Estimated by a model fitted to DFT

We ran surrogate r²SCAN+rVV10 on cubic TaN(100) on hexagonal CrSi2(10-10) (remark: this method failed a lab check: work of separation) and found that its ideal work of separation is 3.17 J/m².
We ran surrogate r²SCAN+rVV10 on P-3m1 La2O3(0001) on P-3m1 Pr2O3(0001) and found that its ideal work of separation is 2.19 J/m².
When C2/m Pt3Si(11-1) on R-3c LaAlO3(0001) is calculated with surrogate r²SCAN+rVV10 (remark: this method failed a lab check: work of separation), the ideal work of separation is 1.33 J/m².
When Pnma Cr3C(010) on Pm-3m FeNi3(111) is calculated with surrogate r²SCAN+rVV10, the ideal work of separation is 5.63 J/m².